ML-r²SCAN predicts that Hf2BAsO8 [C2] has an electronic permittivity of 4.25.
ML-r2SCAN+U and HSE06 predicts that tavorite lithium iron hydroxyphosphate has an electronic permittivity of 3.26.
ML-r2SCANh predicts that Cs3(NH3)4H3 [I-43d, No. 220] has an electronic permittivity of 2.42.
ML-HSE06, on the structure from r2SCAN+U predicts that Lu4Al2O9 [P21/c] has an electronic permittivity of 3.30.